compound; symmetry; method; imaginary part of the interband dielectric function at 0.5 eV
zirconium rhodium germanide (Zr2Rh2Ge3); Cmcm; ML-r2SCAN meta-GGA; 48